Surrogate-model predictions for real and hypothetical materials

ML-r²SCAN and r²SCAN+rVV10 run on In3SbS3 (space group Cm) finished: electronic permittivity = 7.75
ML-r2SCAN run on SmScHgLi (space group #216), pair of Hg_Li and Li_Hg antisite defects, charge: 0 finished: energy to exchange two nearby atoms = 0.00 eV